A machine-learned model estimated all of the following values to approximate the stated functional; they are not calculations or measurements. Some random noise has been added.

The table lists the surrogate HSE06 association energy (energy released on pairing, with all species neutral) for germanium with one O atom in place of a host Ge atom sitting right next to O at an interstitial site as 1.4 eV.
Result for the nearest-neighbour configuration of substitutional Sc and a substitutional Zn atom in silicon (remark: all defects neutral), surrogate HSE06 level, binding energy: about 1.8 eV.
Within the surrogate r2SCAN approximation, the relaxed separation work for Rh(111)/LiF(110) (rock salt structure) with B at 6.4 atoms per nm² between film and substrate (remark: not checked against measurements) takes the value about 1.17 J/m².
This section concerns Ag(001)/ζ-Fe2N-type Mo2C(111) with 2/3 ML of S between film and substrate (remark: not checked against measurements), whose relaxed film-substrate work of separation in surrogate r2SCAN is 0.7 J/m².
The surrogate r2SCAN work of separation (relaxed, with the impurity staying on whichever surface gives the lower energy) for an interface holding 5.8e14 atoms/cm² of H between NiAl(110) and FeB-type TiB(101) (remark: not checked against measurements) is about 1.3 J/m².
We report the surrogate r2SCAN bulk-to-interface transfer energy (dopant energy at the best interface site minus that in the semiconductor) for Ga on the Si sublattice at the boundary between Si(001) and a film of Sb (arsenic type) (remark: an idealized interface) as about -1.0 eV.
Using surrogate r2SCAN+rVV10, we find that the relaxed separation work for Cr(110) on fluorite-type SrF2(111) with 1.2e15 atoms/cm² of S trapped beneath the film (remark: this method failed a lab check: a work of adhesion's change between two substrates) is 0.22 J/m².
The segregation energy (best interface site versus semiconductor bulk, negative values favour pile-up) obtained with surrogate r2SCAN for the HfSi2 (C49)/Ge(001) interface with the Se-on-Ge substitution (remark: an idealized interface) is -3.9 eV.
Next is the nearest-neighbour configuration of interstitial Cr and one Ni atom in an interstitial position in polar orthorhombic HfO2, where surrogate HSE06 puts the neutral-pair binding energy (positive when the pair is more stable than its separate neutral parts) at 0.89 eV.
For the segregation energy (energy change on moving the dopant from inside the semiconductor to its most stable interface site) of the Pd_i defect sitting between the NiAs2 film and the Si(001) surface (remark: an idealized interface), surrogate r2SCAN yields about -1.5 eV.
With the surrogate HSE06 functional, the defect binding energy (pair and separate parts all uncharged, positive means bound) for As occupying one O site directly beside one H atom in an interstitial position in Al2O3 (R-3c) works out to about 4.6 eV.
Entry for Sr(111) on N-ended ε-Fe2N-type Ta2N(-12-11) with Zr at 3.9 atoms per nm² where the two meet (remark: this method has passed no lab check, and failed one on pairs that react): surrogate r2SCAN+rVV10 impurity-modified work of separation = 1.81 J/m².
Density functional theory with surrogate r2SCAN puts the work of separation (relaxed, with the impurity staying on whichever surface gives the lower energy) for an overlayer of W(110) on Ti-ended Ti5Si3(0001) (Mn5Si3 structure) with B at 10.5 atoms per nm² at the buried interface (remark: not checked against measurements) at 5.1 J/m2.
Within surrogate HSE06, the pair dissociation energy (energy needed to split the neutral pair into isolated neutral defects) for interstitial Pd directly beside an extra B atom between lattice sites in SiO2 comes to 3.06 eV.
Checked the surrogate r2SCAN segregation energy per dopant atom for a single S interstitial at the junction of amorphous SiO2 and SiGe3(001) (remark: an idealized interface; a learned potential made the glass) and got -2.85 eV.
The surrogate r2SCAN+rVV10 functional places the relaxed adhesion energy (work per area to split the interface, minimized over which surface keeps the impurity) for an overlayer of Ir(001) on TiN(001) (rock salt structure) with 5.0 atoms/nm² of Ti at the buried interface (remark: this method has passed no lab check, and failed one on pairs that react) at 3.1 J/m².
In the surrogate r2SCAN description of Au(001)/TiN(001) (rock salt structure) with B at an areal density of 10.0 nm^-2 between film and substrate (remark: not checked against measurements), the film-substrate work of separation (including relaxation, with the impurity remaining on the surface where it is more stable) is about 1.2 J/m2.
At the surrogate HSE06 level, the pair binding strength (energy by which the neutral pair lies below its separate neutral constituents) for the nearest-neighbour pair of a vacancy on the Sb sublattice and the Ga vacancy in zinc-blende GaSb is 1.8 eV.
